strontium lanthanum telluride SrLa<sub>8</sub>Te<sub>13</sub> (space group P-1, No. 2), La–Te antisite pair, charge: 0 by ML-r2SCAN+rVV10 -> site-exchange energy for two neighboring atoms 5.8 eV
Tb-Hf-Tl-Zn compound Tb<sub>10</sub>Hf<sub>5</sub>Tl<sub>3</sub>Zn<sub>12</sub> (space group P-3m1, No. 164), Zn–Tb antisite pair, charge: 0 by ML-DFT-r2SCAN -> site-exchange energy for two neighboring atoms 1.6 eV
barium gallium hafnium oxide Ba<sub>3</sub>Ga<sub>2</sub>HfO<sub>8</sub> (space group P-3m1, No. 164), Hf–Ba antisite pair, charge: 0 by ML-DFT-r2SCAN -> site-exchange energy for two neighboring atoms 4.3 eV
silicon diphosphate (space group P2<sub>1</sub>, No. 4), Si–P antisite pair, charge: 0 by ML-DFT-r2SCAN -> site-exchange energy for two neighboring atoms 1.6 eV